Approximate values from a learned model for possibly hypothetical materials (not first-principles results)

two-layer ZrPS4 by ML-r²SCAN+rVV10 (remark: this method failed a lab check) => work of separation 0.24 J/m²